compound	space group	method	remark	result
IrTi deposited on a-SiO2	-	ML-r2SCAN	a learned potential made the glass; this method failed a lab check	effective work function 3.95 eV
V2Ir9Zn	P4/mmm	ML-r2SCAN	-	ωp 4.72 eV
amorphous Ge8Te58S34	-	ML-r2SCAN+rVV10	a learned potential made the glass	ΔEf 0.04 eV/atom
Cd0.75Zn0.25Se/Mg0.875Cd0.125Se heterojunction on a (001) MgS substrate	-	ML-HSE06+SOC	this method failed a lab check	conduction band offset of Cd0.125Mg0.875Se with respect to Zn0.25Cd0.75Se 0.91 eV